Estimates, from a fitted model

For each compound: ML-estimated conductivity effective mass of electrons [m₀]; ML-estimated bulk modulus B [GPa]; ML-estimated energy of formation [eV/atom]
BiSeCl | 0.382 30.0 -0.67
Cd₃N₂ | 0.0484 112 0.25
Ca₀.₀₇₂₅Cd₁.₃₇₇₅In₁.₁Ti₀.₄₅O₄ | 0.284 161 -1.98
As₀.₉₄P₀.₀₆ | 0.221 36.1 0.01
Mg₃Cd₃As₂P₂ | 0.120 59 -0.53
CuF | 0.68 62 -1.20
Sr3InAs3 | 0.232 43.1 -1.10
Cd₁.₄₅In₁.₁Sn₀.₂₂₅Ge₀.₂₂₅O₄ | 0.219 150 -1.68